Estimates, from a fitted model

Columns: ML-estimated fundamental gap [eV]; ML-estimated bulk modulus [GPa]; ML-estimated atomic volume [Å³]; ML-estimated energy of formation [eV/at.]; ML-estimated static dielectric constant
Ga1.97Cu0.03O3, 4.75 190 10.44 -2.24 11
In3O6Tb, 3.18 170 13.40 -2.42 12
Lu1.96In0.04Si2O7, 7.00 170 12.49 -3.54 8
PO0.31S0.7, 2.72 13 22.2 -0.54 7.0
Zn0.99Ga0.02P0.01Se0.98, 2.61 63 22.7 -0.84 9
Ba5(InSe4)2, 2.33 36 31.0 -1.81 14
F18InP3, 8.15 13 13.72 -2.73 3.9
K2MoO19V6, 2.19 50 14.23 -2.34 15
MoO6Sn3, 2.30 29 16.58 -1.70 26
FeSe0.74S0.26, 0.82 36 18.52 -0.41 15
FeSb1.9Ta0.1O6, 1.53 180 11.43 -1.69 13
BeLa4O7, 5.34 130 14.67 -3.64 25
Si2H18C6Se (C2/c), 5.09 9 10.52 -0.19 3.6
O2SeY2, 3.69 110 17.14 -3.57 13
LiO8PS2, 7.85 25 12.81 -1.87 5.9
Eu6WO12, 3.11 150 14.00 -3.30 21